Estimates, from a fitted model

For each compound: ML-estimated elastic stiffness constant C33 [GPa]; ML-estimated Debye characteristic temperature [kelvin]; ML-estimated rigidity modulus [GPa]
Ti5Mo3 230 340 46.3
MgP2 86 410 24.9
Ti5P3 274 480 78
TlGdS2 83 200 25.1
FeSi2Se3S2 35.7 220 15.6
MgAl2F8 184 620 58
Y6CdSi6O22 236 540 61
ordered Ba0.5Sr0.5SiO3 139 410 41.5